Calculated results with some random noise added

We ran approximate hybrid DFT (HSE06) on K(i) diffusion in MgO (q = +1) (remark: The lowest form's or the saddle's largest moves, in the smaller cell and then in HSE06, add up to over 0.8 Å, so HSE06's value is less sure) and found that its energy barrier for three-dimensional migration is 0.8 eV.
When Ta(i) diffusion in β-Si3N4 (q = +2, unpaired electrons: 3) is calculated with approximate DFT (r2SCAN), the energy barrier for migration along [0 0 1] is 2.14 eV.
We ran approximate DFT (r2SCAN) on Co migration by the interstitial mechanism in GaSb in F-43m (zinc-blende, charge +1, unpaired electrons: 2) (remark: The search reached its limit of time before it had tried every likely hop, so a lower path is likelier than usual) and found that its energy barrier for three-dimensional migration is 0.48 eV.
When Mo(i) diffusion in polar orthorhombic HfO2 (q = +2) is calculated with approximate DFT (r2SCAN) (remark: If the spin changes on the way, to 2 unpaired electrons, the barrier in r2SCAN could be as low as 2.79 eV; If the spin changes on the way, to 2 unpaired electrons, the barrier in HSE06 could be as low as 2.98 eV), the energy barrier for migration along [1 0 0] is 2.44 eV.
When migration of the Mg(In)–V(In) pair in bixbyite In2O3 (q = -4) is calculated with approximate hybrid DFT (HSE06) (remark: The guest and the vacancy have formal charges of one sign, so they may repel, and be kept together only by the definition), the energy barrier for three-dimensional migration is 1.01 eV.
When Hf(i) diffusion in corundum Al2O3 (q = +4) is calculated with approximate DFT (r2SCAN) (remark: 1 of the search's elastic bands or relaxations gave no result, which could hide a lower path), the energy barrier for three-dimensional migration is 4.09 eV.
We ran approximate hybrid DFT (HSE06) on migration of the N(S)–V(S) pair in bulk 2H-MoS2 (q = +1) (remark: In r2SCAN, at the highest saddle, a mostly empty level lies below the host's valence edge, so the defect may not quite hold this charge there) and found that its Em in the (0 0 1) plane is 3.26 eV.
We ran approximate DFT (r2SCAN) on Mn migration by the vacancy mechanism in TaN in P-6m2 (WC-type, on Ta's site, paired with a vacancy of Ta) and found that its Em in the (0 0 1) plane is 2.66 eV.
When migration of the Sb(Si)–V(Si) pair in 3C-SiC (q = +1, unpaired electrons: 2) is calculated with approximate DFT (r2SCAN), the energy barrier for three-dimensional migration is 5.92 eV.
We ran approximate DFT (r2SCAN) on interstitial vanadium diffusion in ordered zinc-blende Si0.5Ge0.5 (q = 0, unpaired electrons: 1) (remark: If the spin changes on the way, to 5 unpaired electrons, the barrier in r2SCAN could be as low as 0.89 eV; If the spin changes on the way, to 5 unpaired electrons, the barrier in HSE06 could be as low as 0.68 eV; If the spin changes on the way, to 3 unpaired electrons, the barrier in r2SCAN could be as low as 1.07 eV; If the spin changes on the way, to 3 unpaired electrons, the barrier in HSE06 could be as low as 0.86 eV) and found that its energy barrier for three-dimensional migration is 1.48 eV.
We ran approximate hybrid DFT (HSE06) on P(i) diffusion in CdTe (q = -1) (remark: In r2SCAN, at the highest saddle, a mostly filled level lies 0.28 eV above the host's conduction edge, so with that method's gap the defect may not hold this charge there) and found that its energy barrier for three-dimensional migration is 0.9 eV.
When Ta(i) diffusion in orthorhombic YF3 (q = +2, unpaired electrons: 1) is calculated with approximate DFT (r2SCAN), the energy barrier for migration along [0 1 0] is 1.79 eV.